Sc-Mg-Ir-Co compound Sc₅Mg₂Ir₂Co (P4/mbm) by ML-r2SCAN => plasma frequency 2.36 eV
lanthanum scandium oxide LaSc₂O₅ (Pmmn) by ML-r²SCAN+U => plasma frequency 1.52 eV
yttrium lanthanum oxide Y₃LaO (Ama2) by ML-r²SCAN+rVV10 => plasma frequency 1.71 eV
Sr4LiBi2Sb2 (C2/m) by ML-r²SCAN+rVV10 => plasma frequency 1.85 eV
strontium magnesium oxide Sr₃MgO (Pm3̄m) by ML-r²SCAN+rVV10 => plasma frequency 3.05 eV
indium telluride In₃Te₂ (C2/m) by ML-r2SCAN => plasma frequency 3.26 eV
Li-Zn-Ga compound Li₄Zn₅Ga (C2/m) by ML-r2SCAN => plasma frequency 6.40 eV
Ta-Mn-Ru compound Ta₅MnRu₄ (P4/mmm) by ML-r2SCAN => plasma frequency 4.21 eV